ML-r2SCAN+rVV10 gives the (10-13) surface of ZrI2 (P63/mmc) a surface energy of 0.34 J/m2.
ML-r2SCAN meta-GGA predicts that AlCsF4 (P-62m) has a static dielectric constant of 5.95.
ML-r2SCAN+rVV10 predicts that the (110) surface plane of Ga14Pd8Ba (I4/mmm) has a work function of 3.82 eV.
ML-r2SCAN meta-GGA predicts that Hg2GeSiP4 (Pnnm) (remark: without LO-TO splitting) has a highest zone-center phonon of 462 cm-1.
ML-r2SCAN meta-GGA predicts that MnSi (P63/mmc) (remark: without LO-TO splitting) has a highest zone-center phonon of 407 cm-1.
ML-r2SCAN meta-GGA gives the (201) surface plane of Zn4GeS3 (Cmmm) a work function of 4.54 eV.
ML-r2SCAN+rVV10 gives Zr2Mn3Si3Ag6Bi4O22 (P21212) a predicted band gap of 1.03 eV.
ML-HSE06 hybrid DFT predicts that Cs4Be4P4Se3S9 (I4mm) has a predicted band gap of 3.00 eV.
ML-HSE06 + spin-orbit coupling predicts that the GaSb0.5As0.5/Ga0.375In0.625As heterojunction, pseudomorphic on InP(001) (remark: this method failed a lab check) has an electron barrier from the first layer into the second of -0.54 eV.
ML-HSE06 on a learned potential's paths predicts that V(O) migration in GeTe3O8 (Ia-3) (ion charge: -2, path: the easiest) has a migration barrier of 0.65 eV.
ML-r2SCAN meta-GGA gives Bi2GeO5 (I41/amd) a predicted band gap of 2.73 eV.
ML-r2SCAN with HSE06 band edges predicts that a substitutional N impurity at the S site in UY3K3S8 (R-3m) (remark: further charges may be stable) has a transition level above valence band (0/-1) of 1.07 eV.
ML-HSEsol predicts that Rb2Ge4SeCl8 (I4/m) (remark: without LO-TO splitting) has a highest zone-center phonon of 329 cm-1.
ML-r2SCAN+rVV10 with HSE06 band edges predicts that the magnesium fluoride (101)/lead(111) interface has an electron barrier of 2.65 eV.
ML-r2SCAN meta-GGA gives Zr3SnO8 (P-43m) an electronic permittivity by r2SCAN of 5.02.
ML-r2SCAN+rVV10 predicts that the (132) surface plane of SnLi2O2 (P-1) has a surface energy of 0.46 J/m2.
ML-r2SCAN meta-GGA gives amorphous hafnium silicate with a Ta3Zr metal gate (remark: a learned potential made the glass) a unrelaxed work of separation of 2.42 J/m².
ML-r2SCAN+rVV10 predicts that GaLa5Te9 (Cm) has a bulk modulus of 40.3 GPa.
ML-r2SCAN meta-GGA predicts that Ir4Ga5In2O20 (Imm2) has a shear modulus of 87 GPa.
ML-HSE06 hybrid DFT predicts that SnSb4Se7 (P-3m1) has a predicted band gap of 0.30 eV.
ML-r2SCAN meta-GGA gives the (111) surface of TiNi2Ga (Fm-3m) a surface energy of 2.17 J/m2.
ML-r2SCAN meta-GGA gives CaBi2O6S (R3) a hole mass of 2.15 m_e.
ML-r2SCAN meta-GGA predicts that In3ZnSr (I4mm) has a plasma frequency of 4.88 eV.
ML-r2SCAN+rVV10 predicts that GaPtH6 (C2/m) has a hole mass of 0.67 m_e.